# Surrogate-model predictions for real and hypothetical materials

compound  space group  system  functional  remark  result
P-6m2 LiPd(10-10) on Pm-3m TbMg(100)  -  -  ML-r2SCAN+rVV10  this method failed a lab check  work of separation 3.38 J/m²
In  P6₃/mmc, #194  Rh at infinite dilution  ML-r2SCAN meta-GGA  -  heat of solution from its element -0.21 eV
K2CN2  C2/m  -  ML-r2SCAN+rVV10  -  bulk modulus 35.9 GPa
Co2NiCu  P4mm  -  ML-HSE06 hybrid DFT  -  estimated band gap 0.00 eV
TiAl(101) on SiO2(001) (α-cristobalite structure)  -  -  ML-r2SCAN+rVV10 with HSE06 band edges  -  electron barrier 2.76 eV
Nb2C  P4/nmm  -  ML-r2SCAN+rVV10  -  energy of formation -0.51 eV/atom
Cs₂TiO₃  Cmcm, #63  -  ML-r2SCAN meta-GGA  without LO-TO splitting  top optical phonon 782 cm-1
Mn3Co3Sn2Pt20  P4/mmm  (102) surface  an ML model of the study of adsorption in HSE06 (starting from r2SCAN's structures)  -  adsorption energy of H by HSE06 -0.71 eV
KLiHSiB3O8  P21/c  -  ML-r2SCAN meta-GGA  -  hole mass 16.0 m_e
Sr₂CuScSe₅  P-1, #2  -  ML-HSE06 hybrid DFT  -  estimated band gap 0.39 eV
Sc₈NiGa₂  C2/m, #12  -  ML-r2SCAN meta-GGA  -  estimated band gap 0.00 eV
Ta₀.₇₉Zn₀.₂₁O₂.₁₈₅ glass  -  -  ML-r2SCAN+rVV10  a learned potential made the glass  density 7.44 g/cm³
SiMn4Al3  P4/mmm  -  ML-r2SCAN meta-GGA  -  plasma frequency 3.58 eV
KRb7AlIn7I32  P2/c  -  ML-r2SCAN+rVV10  -  hole mass 3.4 m_e
a-Ta₀.₈Tb₀.₂O₂.₃ deposited on GaN  -  -  ML-r2SCAN with hybrid band edges  a learned potential made the glass; this method failed a lab check; 4f levels left out  electron barrier 1.44 eV
GaAs/In0.3125Al0.6875Sb on GaAs0.125P0.875(001)  -  -  ML-HSE06 with spin–orbit coupling  this method failed a lab check  hole barrier from the first layer into the second -0.97 eV
B₀.₄₈Mg₀.₂₆Ca₀.₂₆O₁.₂₄ glass  -  -  ML-r2SCAN+rVV10  a learned potential made the glass  Young's modulus 75 GPa
La₃Zr₄BiSb₄O₂₄  P-1, #2  -  ML-HSE06 hybrid DFT  -  electronic permittivity 4.19
Ca solute in Mo at 750 K  -  -  ML-r2SCAN meta-GGA  -  free energy of segregation to grain boundaries -1.45 eV
Pd₂O(SO₄)  I4₁/a, #88  -  ML-r2SCAN meta-GGA  -  energy of formation -0.81 eV/atom
PdCrIrO₆  P4₂nm, #102  -  ML-HSE06 hybrid DFT  -  estimated band gap 0.75 eV
Y₃AlO₄F₄  P1, #1  F_O–O_F double antisite, charge: 0  ML-r2SCAN meta-GGA  -  energy to exchange two nearby atoms 0.20 eV
AgMg(110)/YSi(111) stack  -  -  ML-r2SCAN+rVV10  this method failed a lab check  work of separation 1.73 J/m²
Ta₀.₉₂Al₀.₀₈O₂.₄₂ glass  -  -  ML-r2SCAN with HSE06's shift  a learned potential made the glass; this method failed a lab check  estimated Tauc gap 4.70 eV
LaPd2In  P63/mmc  (0001) surface  ML-r2SCAN meta-GGA  -  surface energy 1.09 J/m2
La₇Al₄B₃₆  I4/mmm, #139  -  ML-r2SCAN meta-GGA  -  estimated band gap 0.00 eV
amorphous Te62Hf28La10 oxynitride with 27% N  -  -  ML-r2SCAN+rVV10  a learned potential made the glass  density 6.51 g/cm³
amorphous Si66La18Y12Al4 oxide  -  -  ML-r2SCAN with HSE06's shift  a learned potential made the glass; this method failed a lab check  estimated Tauc gap 6.57 eV
Ti₃Cd₂N  P4₁32, #213  Ti_Cd–Cd_Ti double antisite, charge: 0  ML-r2SCAN meta-GGA  -  energy to exchange two nearby atoms 1.79 eV
BL AgC₂Se₂O₆F₆  -  -  ML-r2SCAN+rVV10  this method failed a lab check  work of separation 0.195 J/m²
Ba₀.₃P₀.₂₄Te₀.₂₄Si₀.₂₂O₁.₈₂ glass  -  -  ML-r2SCAN+rVV10  a learned potential made the glass  density 4.29 g/cm³
Zr solute in Rh at 500 K  -  -  ML-r2SCAN meta-GGA  -  free energy of segregation to grain boundaries -0.58 eV